Surrogate-model predictions

1. cubic C(110) covered by Cs2GeF6(111): ML-r2SCAN+rVV10 ideal work of separation (W_sep) 0.33 J/m^2
2. Pm-3m YZn(100) on P63/mmc Lu(10-10): ML-r2SCAN+rVV10 ideal work of separation (W_sep) 2.68 J/m^2
3. Cmcm ZrSi2(010) on P63/mmc NiSb(10-10): ML-r2SCAN+rVV10 ideal work of separation (W_sep) 2.13 J/m^2
4. LiF(110) (rock salt structure)–Ta(110) interface: ML-r2SCAN+rVV10 (remark: this method failed a lab check: a work of adhesion's change between two substrates) separation work 0.76 J/m^2
5. CsCl(110) covered by Sn(100): ML-r2SCAN+rVV10 (remark: this method failed a lab check: work of separation) ideal work of separation (W_sep) 0.26 J/m^2
6. BaNbO3(110) covered by Pt2Si3(10-10): ML-r2SCAN+rVV10 ideal work of separation (W_sep) 1.69 J/m^2
7. SrCeN2(10-14) covered by Ho(10-10): ML-r2SCAN+rVV10 (remark: this method failed a lab check: work of separation) ideal work of separation (W_sep) 2.01 J/m^2
8. BaWO4(101) (scheelite structure)–Nb(110) interface: ML-r2SCAN+rVV10 (remark: this method failed a lab check: a work of adhesion's change between two substrates) separation work 0.81 J/m^2